# Machine-learning estimates for real and hypothetical materials (not simulated directly)

## PrCuF5 [Immm]
ML-r²SCAN with spin–orbit coupling results
conduction-band spin-splitting coefficient α: 0.0000 eV Å